Neural-network predictions (not simulated directly):

MoN(10-10) on LiCl(100)
functional: ML-r²SCAN+rVV10
remark: this method failed a lab check
work of separation: 0.7 J/m²